| compound | symmetry | system | theory | remark | result |
|---|---|---|---|---|---|
| a-Al₂O₃-Y₂O₃-SiO₂ (37.4 mol% SiO₂ and 20.3 mol% Y₂O₃, balance Al₂O₃) | - | - | ML-DFT (r2SCAN) | a learned potential made the glass | estimated electronic band gap taking tail states into account 4.44 eV |
| a-Si₀.₈₆Ta₀.₁₄OxNy (N/(N+O) = 0.1) | - | - | ML-DFT (r2SCAN) | a learned potential made the glass | energy of formation per atom -2.68 eV/atom |
| CaGa2Si2 | P-3m1 | (01-13) surface | ML-DFT (r2SCAN) | - | surface energy γ 0.75 J/m² |
| Sr₀.₅Pb₀.₅Hf₀.₇₅Sn₀.₂₅O₃/BaZr₀.₇₅Sn₀.₂₅O₃, (001) orientation, at the in-plane lattice constant of BaSnO₃ | - | - | an ML model of a dielectric-dependent hybrid+SOC | this method failed a lab check | Ev(first layer) - Ev(second layer) 1.03 eV |
| Mg2ZnO3 | P-3m1 | interstitial H | an ML model of the study of a defect (r2SCAN, against HSE06's band edges) | further charges may be stable | defect formation energy at mid-gap under the most favorable growth conditions 1.51 eV |
| C₅GaNb₅ | C2/m | - | ML-DFT (PBEsol) | - | B0 257 GPa |
| Ag₂Al₇La₂Sr(101̄1) slab | R3̄m | - | ML-DFT (r2SCAN) | - | E_vac − EF 2.87 eV |
| BaBrI | Pnma | - | ML-DFT (r2SCAN) | - | ε(0) 9.5 |
| In₂O₆W | Pnnm | - | ML-DFT (r2SCAN) | - | effective mass of electrons 0.96 m_e |
| amorphous Nb45Ta34Hf11Na10 oxide | - | - | ML-r2SCAN with HSE06's shift | a learned potential made the glass; this method failed a lab check | estimated optical band gap (Tauc) 4.33 eV |
| a-Nb₀.₈Hf₀.₂O₂.₄ in contact with 4H-SiC | - | - | ML-r2SCAN with hybrid band edges | a learned potential made the glass; this method failed a lab check | conduction-edge offset (insulator minus the semiconductor) -0.13 eV |
| RbY2Au2S2 | R-3m | - | ML-DFT (r2SCAN) | - | rigidity modulus 20.9 GPa |
| Br₅Cs₂NbSe | I4mm | - | ML-r2SCAN+rVV10 | - | hole effective mass mh* 1.65 m_e |
| P-1 In4Sn3O12(001) on P63/mmc WSe2(0001) | - | - | ML-r2SCAN+rVV10 | this method failed a lab check | work of separation W_sep 0.42 J/m² |
| a-Zn₀.₄₃In₀.₃₉Ga₀.₁₈O₁.₂₈₅ | - | - | ML-r2SCAN+rVV10 | a learned potential made the glass | dens. 6.10 g/cm^3 |
| a-Ge₁₉P₄₀Se₄₁ | - | - | ML-r2SCAN with HSE06's shift | a learned potential made the glass; this method failed a lab check | estimated optical band gap (Tauc) 1.41 eV |